A fitted model's guesses for possibly hypothetical materials (not calculations)

| compound | symmetry | system | theory | remark | result |
|---|---|---|---|---|---|
| WFeCl5 bilayer | - | - | ML-r²SCAN+rVV10 | this method failed a lab check | interlayer separation energy 0.214 J m-2 |
| Zr3Ga2N2 (0001) surface | R-3m, no. 166 | - | ML-r2SCAN | - | electron work function 4.35 eV |
| Mn5Nb(PO4)6 | P1, no. 1 | Mn vacancy migration, ion charge: 2, path: the easiest | ML-HSE06 on a learned potential's paths | - | migration energy 1.25 eV |
| amorphous In0.48Ge0.33Zn0.19O1.57 | - | - | ML-r2SCAN | a learned potential made the glass | static dielectric constant ε0 13.0 |
| HgAl4SiAs6 (211) surface | I-42d, no. 122 | - | ML-r2SCAN | - | valence band maximum below the vacuum level 5.41 eV |
| Pt (111)/CrSi2 (10-10) junction | - | - | ML-r²SCAN+rVV10 | this method failed a lab check | work of interfacial separation 4.71 J m-2 |
| CdZnZr2P4 | I-4 | interstitial H | an ML model of the study of a defect (r²SCAN, against HSE06's band edges) | further charges may be stable | defect formation energy at mid-gap under the most favorable growth conditions 1.02 eV |
| Ba9Ca3Y4Zn2 (001) surface | P2/m, no. 10 | - | ML-r2SCAN | - | γ_surf 0.34 J m-2 |
| Ta4B3Au3 | P2/m, no. 10 | - | ML-PBEsol | - | room-temperature resistivity 28.0 μΩ·cm |
| ScGa on InAlP2(001) | - | - | ML-r2SCAN | - | interfacial energy per unit area (γ_int) -0.76 J m-2 |
| Al2Ag2Te3RuSe3 | P2_1/m, no. 11 | - | ML-r²SCAN and r²SCAN+rVV10 | - | static k value 12.1 |
| Mg2CdBe2Te5 | C2, no. 5 | - | ML-r²SCAN+rVV10 | - | predicted band gap Eg 2.60 eV |
| Cr3Ga2Co9Ge2 (201) surface | Pm-3, no. 200 | - | ML-r2SCAN | - | ΔE_CO* (r2SCAN) -2.29 eV |
| AgAlTe2 (101)/OsAs2 (001) junction, fit 2 | - | - | ML-r²SCAN+rVV10 | this method failed a lab check | work of interfacial separation 1.29 J m-2 |
| Er6TiW5C6N5 (001) surface | P4/nmm, no. 129 | - | ML-r2SCAN | - | γ_surf 1.28 J m-2 |
| Ba3Ca4Al6Ir3 | Amm2, no. 38 | - | ML-r2SCAN | - | incompressibility 40.1 GPa |
| AlP0.125As0.875/Ge heterostructure on a (110) Ge0.875Sn0.125 substrate | - | - | ML-HSE06 + SOC | this method failed a lab check | conduction band offset of Ge with respect to AlAs0.875P0.125 -0.28 eV |
| LaMo (001) surface | P4/nmm, no. 129 | - | ML-PBEsol | - | γ_surf 0.49 J m-2 |
| film of TiSi2 (001) [Fddd] on MgIn2S4 (100) | - | - | ML-r²SCAN+rVV10 with HSE06 band edges | this method failed a lab check | Schottky barrier height for electrons 0.41 eV |
| Y2Ti4O11 | C2/c, no. 15 | - | ML-r2SCAN | without LO-TO splitting | highest Γ-point phonon frequency 824 1/cm |
| NaGa2Hf2N5 | P6_3mc, no. 186 | neutral N vacancy (VN), N-rich limit | ML-r2SCAN | - | ΔEf 2.48 eV |
| SrInTi(PO4)3 | R3c, no. 161 | - | ML-r²SCAN+U and HSE06 | - | high-frequency dielectric constant 2.96 |
| amorphous As16Ge16Si23Te45 | - | - | ML-r²SCAN+D3 | a learned potential made the glass | ΔE_form 0.05 eV/atom |
| P-6m2 MoP(0001) on R-3 La4Ti3O12(10-14) | - | - | ML-r²SCAN+rVV10 with HSE06 band edges | this method failed a lab check | Schottky barrier height for electrons 0.75 eV |
| amorphous Si41Hf37Mo22 oxynitride with 28% N | - | - | ML-r²SCAN with HSE06's shift | a learned potential made the glass; this method failed a lab check | predicted optical gap E_opt from Tauc extrapolation 3.50 eV |
| CrFeRuAl | Imm2, no. 44 | - | ML-r2SCAN | - | ħω_p 2.26 eV |
| amorphous Hf0.45Al0.28Y0.27O1.725 | - | - | ML-r²SCAN+rVV10 | a learned potential made the glass | elastic modulus (E) 138 GPa |
| BaHf4N6 (001) surface | C2/m, no. 12 | - | ML-r2SCAN | - | valence band maximum below the vacuum level 1.31 eV |
| NiMnSb (110)/Ba3P2O8 (0001) junction | - | - | ML-r²SCAN+rVV10 | this method failed a lab check | work of interfacial separation 0.42 J m-2 |
| Cd4PdPt15 | C2/m, no. 12 | - | ML-r2SCAN | - | formation energy -0.23 eV/atom |
| double perovskite NiMnIn2O6 (010) surface | - | from the bulk band edges | ML-r²SCAN+U | - | valence band maximum below the vacuum level 6.45 eV |
| Na3LiMo6Se8 | R-3, no. 148 | - | ML-r²SCAN+rVV10 | - | incompressibility 50.7 GPa |